Estimates, from a fitted model

Columns: ML-estimated band gap [eV]; ML-estimated shear modulus [gigapascals]; ML-estimated average volume per atom [Å³ per atom]; ML-estimated Debye θ [K]; ML-estimated energy of formation [eV/atom]
Sr0.25Ba0.75Cd2P2 is 1.33 32.5 25.0 273 -0.71
BaCu2GeTe4 is 0.85 18.0 29.6 193 -0.60
SnH5CN2Cl3 is 3.42 6.0 15.35 200 -0.49
Sm3Si5N9O (#57) is 3.77 96 12.20 574 -1.71
Cs2PtAs2Se5 is 1.29 8.7 31.1 136 -0.67
Sr13Sb4Se3S16 is 2.15 23.7 27.0 249 -1.79
ZnCu2SiO0.25Te3.75 is 1.28 23.6 25.4 231 -0.31
Be3Al1.99Cr0.01Si6O18 is 8.42 75 11.79 806 -3.18
Zr0.8Re0.2NF is 1.88 73 12.18 436 -2.44
LaZn3N3 is 1.49 75 13.22 440 -0.60
CsPWO6 is 3.65 38.7 15.65 319 -2.42
SnSe1.9Te0.1 is 1.09 18.3 26.3 179 -0.40
Ba0.14Cs0.86Fe2Se3 is 0.63 10.7 27.6 170 -0.79
SiCo0.8V3.2S8 is 0.43 40.9 17.22 383 -0.99
Tc0.5Mo0.5O2 is 0.41 98 10.82 567 -1.81
RbYGeSe4 is 2.23 12.8 29.5 181 -1.30
Ir1.96Pt0.04O3 is 1.73 83 10.99 357 -0.67
Ba0.99Ca0.01NaAlF6 is 10.41 27.3 13.73 360 -3.87
Mg2GeS4 is 3.15 29.9 20.5 375 -1.19
CaMg1.9Zn0.1AlN3 is 3.50 73 12.48 638 -1.14
MgCrTe3O13 is 2.60 43.1 13.20 395 -1.37
Na0.1Li0.9InS2 is 3.42 17.0 22.7 278 -1.09
MgZnSe2 is 3.37 21.1 24.3 263 -1.17
Rb3BO3 is 4.14 10.8 19.54 210 -2.14
Al2SiSe0.05Te2.95 is 1.82 15.5 29.8 203 -0.49
BaSr2As2 is 1.63 18.7 35.5 204 -1.28
CuNiGa0.16C3.84O4 is 2.25 16.5 15.00 319 -0.64
Sn0.97Cu0.03S2 is 1.99 21.1 22.7 234 -0.51
Cs4Cr3Te9 is 0.51 8.2 37.4 125 -0.68
Al2AgS3I is 3.38 14.3 25.0 212 -1.01
HgCr2S3.8O0.2 (#227) is 1.35 31.1 18.74 242 -0.79
SnSO is 2.41 37.3 17.79 314 -1.17